{"compound": "CsAc2F7", "space_group": "Cmmm", "system": "V(F) defect", "method": "ML-r2SCAN with HSE06 band edges", "remark": "further charges may be stable", "transition level above valence band (+1/0) [eV]": 6.8}
{"compound": "ordered Hf0.5Zr0.5IrSb", "space_group": "R3m", "method": "ML-DFT (r2SCAN)", "mean electron effective mass [m_e]": 0.7}
{"compound": "(001) BaPt4As6 surface", "space_group": "C2/c", "system": "from the bulk band edges", "method": "ML-hybrid DFT (HSE06)", "ionization energy [eV]": 4.1}
{"compound": "keutschite (AgCu2AsS4)", "system": "(001) surface", "method": "ML-DFT (r2SCAN)", "ionization energy [eV]": 5.2}
{"compound": "Cu(111)/zircon-structured YPO4(100)", "method": "ML-r2SCAN+rVV10 with HSE06 band edges", "electron barrier [eV]": 3.6}
{"compound": "CoNi8Ir5Rh2", "space_group": "P63/mmc", "method": "ML-DFT (r2SCAN)", "plasma frequency [eV]": 4.1}
{"compound": "Bi2Cu2O2SeAs", "space_group": "P4mm", "system": "V(Se)[0] defect, Se-rich limit", "method": "ML-DFT (r2SCAN)", "formation energy [eV]": 2.0}
{"compound": "Co2TiAl", "space_group": "Fm-3m", "method": "ML-DFT (r2SCAN)", "bulk modulus [GPa]": 177}
{"compound": "a-Se59Ge23Te18", "method": "ML-r2SCAN+rVV10", "remark": "a learned potential made the glass", "formation energy [eV/atom]": -0.1}
{"compound": "Ga2AsSb(001) covered by PdSi", "method": "ML-DFT (r2SCAN)", "interface energy [J/m²]": 0.5}
{"compound": "BaCa4GaAl5", "space_group": "P-6m2", "method": "ML-DFT (r2SCAN)", "shear modulus [GPa]": 25}
{"compound": "a-ZrO2 with a largely disordered HfNi metal gate, with 7 interfacial O atoms per nm²", "method": "ML-DFT (r2SCAN)", "remark": "a learned potential made the glass", "unrelaxed work of separation [J/m²]": 4.2}
{"compound": "AgMg2InSe4", "space_group": "Cm", "system": "Gd(Mg) defect", "method": "ML-DD-RSH-CAM", "remark": "further charges may be stable; 4f levels left out", "transition level above valence band (+1/0) [eV]": 1.7}
{"compound": "(110) Y2AuCa surface", "space_group": "Fm-3m", "method": "ML-DFT (r2SCAN)", "work function [eV]": 3.0}
{"compound": "a-ZrO2-La2O3-HfO2 (22 mol% La2O3 and 8.5 mol% HfO2, balance ZrO2)", "method": "ML-DFT (r2SCAN)", "remark": "a learned potential made the glass", "static dielectric constant": 24}
{"compound": "TiIrZn", "space_group": "P63/mmc", "system": "V(Ir)[0] defect, Ir-rich limit", "method": "ML-DFT (r2SCAN)", "formation energy [eV]": 2.0}
{"compound": "(11-2) Y6InP2S3 surface", "space_group": "C2/m", "method": "ML-RPBE", "adsorption energy of N by RPBE [eV]": -0.4}
{"compound": "junction between InP0.5625As0.4375 and Ga0.6875In0.3125P (substrate: In0.75Al0.25As(001))", "method": "ML-HSE06 + SOC", "remark": "this method failed a lab check", "electron barrier from the first layer into the second [eV]": 0.3}
{"compound": "Sm2O2S(0001)/AgAlSe2(110) stack", "method": "ML-r2SCAN+rVV10 with HSE06 band edges", "remark": "4f levels left out", "valence offset (film less substrate) [eV]": -0.8}
{"compound": "junction between Pb0.5Ca0.5SnO3 and NaSb0.75Ta0.25O3 (substrate: KTaO3(001))", "method": "an ML model of a dielectric-dependent hybrid + SOC", "remark": "this method failed a lab check", "electron barrier from the first layer into the second [eV]": -1.1}
{"compound": "VN(100)/single-layer WSSe (S side down) junction", "method": "ML-r2SCAN+rVV10 with HSE06 band edges", "remark": "this method failed a lab check", "electron barrier [eV]": 0.2}
{"compound": "ScPtSb2", "space_group": "P4/nmm", "method": "ML-DFT (r2SCAN)", "phonon-limited resistivity at 300 K [μΩ cm]": 50}
{"compound": "SrLaAu3", "space_group": "Cmcm", "method": "ML-DFT (r2SCAN)", "plasma frequency [eV]": 3.5}
{"compound": "NbTe2Br2 bilayer", "method": "ML-r2SCAN+rVV10", "remark": "this method failed a lab check", "work of separation [J/m²]": 0.24}